# A fitted model's guesses

melt-quenched amorphous Al0.43As0.17Te0.29S0.11 by ML-r2SCAN+rVV10 (remark: a learned potential made the glass) => material density 4.20 g/cm3
melt-quenched amorphous germanium-silicon-tellurium-sulfur (14 at.% Ge, 10 at.% Si, 67 at.% Te and 9 at.% S) by ML-r2SCAN+rVV10 (remark: a learned potential made the glass) => material density 4.89 g/cm3